Estimates, from a fitted model

Columns: ML-estimated bandgap [eV]; ML-estimated heat conductivity [W/(m K)]
Li₂SeO₃ is 5.27, 2.0
Cs₀.₇₉K₀.₂₁SnBr₃ is 1.91, 0.39
AgSbPbSe₃ is 0.76, 0.35
Mg₀.₉Cu₀.₁O is 3.31, 10
CuFe₀.₉₆Co₀.₀₄O₂ is 1.32, 6.4
NiGeCu2S4 is 1.44, 2.9
ZnRbLaTe₃ is 2.00, 0.8
BiBr₂.₉₇Cl₀.₀₃ is 2.58, 0.42